Values estimated by a neural network for known or invented materials (not first-principles results):

ML-r2SCAN+rVV10 run on Sn (100)/W₅Si₃ (101) (remark: this method failed a lab check) finished: work of separation = 2.25 J/m²
ML-r2SCAN run on Ti5MoZn2 in Cmcm finished: bulk modulus = 128 GPa
ML-r2SCAN run on orthorhombic Zn₅IrCu₆ in Cmmm, no. 65 finished: formation energy = -0.09 eV/atom
ML-r2SCAN+rVV10 with HSE06 band edges run on P21/c MoO2(10-1) on P63/mmc MoSe2(0001) (remark: this method failed a lab check) finished: electron barrier = 1.06 eV
ML-r2SCAN+rVV10 run on Ta (110) deposited on Y₂Si₂O₇ (110) (remark: this method failed a lab check) finished: work of separation = 1.52 J/m²
ML-r2SCAN+rVV10 run on orthorhombic GaCdSbS in Pca2₁, no. 29, temperature: 300 finished: mean lattice thermal conductivity with one isotope of each element at 300 K by the Boltzmann equation in r2SCAN = 7.6 W/(m K)
ML-DD-RSH-CAM run on orthorhombic SnPdBaS₄ in Fdd2, no. 43, S-site F (FS) (remark: further charges may be stable) finished: transition level above valence band (0/-1) = 2.09 eV
ML-r2SCAN run on interface between Cd₃Rh and amorphous HfO₂, with 2 O/nm² at the interface (remark: a learned potential made the glass; this method failed a lab check) finished: effective work function = 4.59 eV
ML-r2SCAN run on cubic Ni₂₀As₃P₆ in Fm3̄m, no. 225 finished: shear modulus = 56 GPa
ML-r2SCAN+rVV10 run on triclinic C₂₄H₂₀Cl₂B₄ in P1̄, no. 2 finished: hole mass = 6.1 m_e
ML-r2SCAN run on Ta2Nb3O12 in Pbcn, (102) surface finished: work function = 4.40 eV
ML-r2SCAN run on non-crystalline Zn₂₇Ga₁₆Si₃₂Te₂₅ (at.%) (remark: a learned potential made the glass) finished: static dielectric constant = 17.5
ML-r2SCAN+rVV10 run on Y (0001)/LaAlO₃ (112̄0) (remark: this method failed a lab check) finished: work of separation = 1.95 J/m²
ML-HSE06 with spin–orbit coupling run on Ge/Zn0.6875Cd0.3125S0.8125Se0.1875 on GaAs(001) (remark: this method failed a lab check) finished: hole barrier from the first layer into the second = 1.85 eV
ML-r2SCAN run on amorphous SiO2/HfO2 with an oxide layer of 75% Tl and 25% Mg (remark: a learned potential made the glass; this method failed a lab check; the HfO2 is largely crystalline) finished: threshold shift = -1.049 V
ML-r2SCAN run on hexagonal AlNiNd in P6̄2m, no. 189, neutral Ni vacancy defect (VNi), Ni-rich limit finished: formation energy = 1.06 eV
ML-r2SCANh run on SiWO4 in P-421m (remark: without LO-TO splitting) finished: highest zone-center phonon = 922 cm-1
ML-r2SCAN+U run on trigonal PtFeCa₂O₆ in P3m1, no. 156, neutral O vacancy defect (VO), O-rich limit finished: formation energy = 1.50 eV
ML-HSE06 with spin–orbit coupling run on Si0.625Ge0.375/Si0.0625Ge0.84375Sn0.09375 on Si(001) (remark: this method failed a lab check) finished: hole barrier from the first layer into the second = -0.80 eV
ML-r2SCAN+rVV10 with HSE06 band edges run on monolayer HfSe2 on IrTe2 (remark: this method failed a lab check) finished: electron barrier = 0.30 eV
ML-r2SCAN+rVV10 run on triclinic Ag₇YGd₇KO₁₆ in P1̄, no. 2 finished: bulk modulus = 100 GPa
ML-r2SCAN+rVV10 run on orthorhombic AgCs₄I₃ in Cmmm, no. 65 finished: formation energy = -1.25 eV/atom
ML-r2SCAN+U run on triclinic Fe₂Nb₂Mn₁₆Li₇Ra₄O₄₄ in P1̄, no. 2 finished: electron effective mass = 3.3 m_e
ML-HSE06 with spin–orbit coupling run on junction between Cd₀.₁₂₅Zn₀.₈₇₅O and AlN (substrate: GaN(0001)) (remark: this method failed a lab check) finished: hole barrier from the first layer into the second = 0.69 eV